Properties predicted by machine learning for possibly hypothetical materials

compound	symmetry	theory	mean longitudinal polar phonon [meV]
AgGaSSe	No. 53	ML-r2SCAN+rVV10 and r2SCAN	28.8
LiInSi2Se4S	No. 164	ML-r2SCAN+rVV10 and r2SCAN	30.4
LaBiO2Se	No. 63	ML-DFT-r2SCAN	37.5
RbLiBi2Mo4O16	Cc	ML-DFT-r2SCAN	45.4
Na10AsNCl4	No. 11	ML-DFT-r2SCAN	26.8
In2RuO6	P2/c	ML-DFT-r2SCAN	54.6
Ra2Al6O11	No. 58	ML-DFT-r2SCAN	49.3
CdAu2F8	No. 97	ML-DFT-r2SCAN	35.1
Sr6CaZr(BO3)6	No. 148	ML-DFT-r2SCAN	53.5
Cs4RbKAs2	No. 187	ML-r2SCAN+rVV10 and r2SCAN	14.6
HfMg3Zr2N6	No. 11	ML-DFT-r2SCAN	76.1
bismuth indate (BiInO3)	No. 62	ML-DFT-r2SCAN	49.7
langasite-type STGS	-	ML-DFT-r2SCAN	53.3
Be2ZnCdS4	No. 2	ML-r2SCAN+rVV10 and r2SCAN	47.7
Li6CaB4S13	No. 20	ML-DFT-r2SCAN	36.0
Ac2HfN2S2	No. 139	ML-DFT-r2SCAN	45.2